| Compound | Symmetry | Theory | Resistivity at 300 K [μΩ cm] |
|---|---|---|---|
| NbNiAl₂ | P4/mmm | ML-r2SCAN | 11 |
| Y₅InS₄ | I4/m | ML-r2SCAN | 32 |
| Ag4Zn2Al5 | C2/m | ML-r2SCAN | 11 |
| Pd₅AuBi | P4/mmm | ML-r2SCAN | 9 |
| cubic YbF₂ | - | ML-r2SCAN | 29 |
| Y6Pt2S | P21/c | ML-r2SCAN | 222 |
| Bi5AlSe5 | C2/m | ML-r2SCAN | 95 |
| Cu11ZnGa4 | Pm-3m | ML-r2SCAN | 7 |